At the ML-r²SCAN level, RhGeO2 (space group Cm) shows a volume-normalized absorption cross section of a small nanosphere in water (700–1350 nm) of 6.42 μm²/μm³.